A fitted model's guesses for possibly hypothetical materials:

When BIr$_{3}$Ti (Pm$\bar{3}$m) is calculated with ML-r²SCAN+rVV10, the bulk modulus is 299 GPa.